According to ML-r2SCAN, against HSE06's band edges, interstitial H in YPO4 [I4_1/amd, #141] has a defect's deepest level, from the nearer band edge of 3.48 eV.

According to ML-r2SCAN+rVV10, against HSE06's band edges, P replacing S in Mg3HgS4 [P-43m, #215] has a defect's deepest level, from the nearer band edge of 1.36 eV.

According to ML-r2SCAN, against HSE06's band edges, Co replacing Mn in Mn3In4O12 [P-1, #2] has a defect's deepest level, from the nearer band edge of 1.22 eV.

At the ML-r2SCAN, against HSE06's band edges level, interstitial N in α-NbBiO4 shows a defect's deepest level, from the nearer band edge of 2.19 eV.

At the ML-r2SCAN+rVV10, against HSE06's band edges level, interstitial S in In4AlAs8N3 [P2_12_12_1, #19] shows a defect's deepest level, from the nearer band edge of 0.258 eV.

According to ML-r2SCAN, against HSE06's band edges, Co replacing Ge in Ga2CaGeN4 [I-42m, #121] has a defect's deepest level, from the nearer band edge of 1.38 eV.

According to ML-r2SCAN+rVV10, against HSE06's band edges, S vacancy in Tl2GeS3 [P21/m] has a defect's deepest level, from the nearer band edge of 0.74 eV.

According to ML-r2SCAN+rVV10, against HSE06's band edges, interstitial Na in B4As3P [Pmc2_1, #26] has a defect's deepest level, from the nearer band edge of 0.224 eV.